Surrogate-model predictions

Crystal & Symmetry & System & Theory & Pair binding energy for Fermi level at the host's own trapped hole's level (positive = bound) [eV] \\
\hline
bixbyite In2O3 & Ia-3 & Mo on In's site next to Na on In's site & ML-predicted HSE & 0.76 \\